Surrogate-model predictions

Calculations on B on Al's site next to interstitial Ni in wurtzite AlN [P63mc] with ML-estimated HSE06 (remark: shallow levels aren't counted) yield a (−/2−) CTL above the VBM of 5.59 eV.
With ML-predicted HSE06, we obtain for As on O's site next to W on Hf's site in monoclinic HfO2 [P21/c] (remark: shallow levels aren't counted) a (3+/+) CTL above the VBM of 1.69 eV.
With surrogate HSE06, we obtain for Ta on Al's site next to Zr on Al's site in alpha-Al2O3 [R-3c] a binding energy of the complex for Ta_Al^× + Zr_Al^× -> (Ta_Al-Zr_Al)^× (positive if bound) of 1.52 eV.
Calculations on Fe_i-Te_Si in diamond cubic Si with ML-HSE06 (remark: shallow levels aren't counted) yield a (+/0) CTL above the VBM of 0.89 eV.